Estimated by a model fitted to DFT

[surrogate hybrid DFT (HSE06)] α-quartz SiO2, complex formed by a vacant Si site and N substituting for O: binding energy (positive if they attract) (N_O(0) + v_Si(0) → N_O–v_Si(0)) = 3.3 eV
[ML-hybrid DFT (HSE06)] Si-I, complex formed by a substitutional Au atom and a substitutional Au atom: binding energy (positive if they attract) (Au_Si(0) + Au_Si(+1) → Au_Si–Au_Si(+1)) = 1.45 eV
[ML-estimated hybrid DFT (HSE06)] 2H-WSe2 (P63/mmc), complex formed by a vacant Se site and F substituting for Se: binding energy (positive if they attract) (F_Se(+1) + v_Se(0) → F_Se–v_Se(+1)) = 0.3 eV
[estimated hybrid DFT (HSE06)] Si2N2O (Cmc21), complex formed by N on the O site and In substituting for Si: binding energy (positive if they attract) (Fermi level at the conduction band's bottom) = -1.27 eV
[ML-hybrid DFT (HSE06)] HfZrO4 (Pc), complex formed by Mn substituting for Zr and C substituting for O, alloy in an ordered configuration: binding energy (positive if they attract) (C_O(+2) + Mn_Zr(-2) → C_O–Mn_Zr(0)) = 2.42 eV
[ML-predicted hybrid DFT (HSE06)] zinc-blende InP (F-43m), Cd on In's site next to interstitial Na: binding energy (positive if they attract) (between neutral defects) = 1.78 eV
[ML-predicted hybrid DFT (HSE06)] rutile GeO2 (P42/mnm), vacancy of Ge next to interstitial Cr: binding energy (positive if they attract) (v_Ge(-3) + Cr_i(+2) → v_Ge–Cr_i(-1)) = 5.68 eV
[ML-hybrid DFT (HSE06)] diamond-cubic Ge (Fd-3m), Zn on Ge's site next to interstitial Cu: binding energy (positive if they attract) (Fermi level at the valence band's top) = 0.77 eV
[ML-hybrid DFT (HSE06)] 2H-AlN, complex formed by Zn substituting for Al and Re substituting for Al: binding energy (positive if they attract) (Re_Al(-1) + Zn_Al(-1) → Re_Al–Zn_Al(-2)) = -0.38 eV
[ML-hybrid DFT (HSE06)] h-BN (P63/mmc), complex formed by a Mn interstitial and B on the N site: binding energy (positive if they attract) (B_N(-1) + Mn_i(+1) → B_N–Mn_i(0)) = 3.93 eV
[surrogate hybrid DFT (HSE06)] monoclinic ZrO2 (P21/c), In on Zr's site next to Se on O's site: binding energy (positive if they attract) (In_Zr(-1) + Se_O(+4) → In_Zr–Se_O(+3)) = 1.5 eV
[estimated hybrid DFT (HSE06)] cubic Sc2O3 (Ia-3), Mo on Sc's site next to Se on O's site: binding energy (positive if they attract) (Mo_Sc(-2) + Se_O(0) → Mo_Sc–Se_O(-2)) = 1.08 eV